These calculated values have been blurred a little, so none is exact

We ran approximate HSE06 on one Y atom in place of a host Hf atom paired with one Nb atom in place of a host Hf atom at nearest-neighbour distance in monoclinic HfO2 in P21/c and found that its transition level above valence band (0/-1) is 4.19 eV.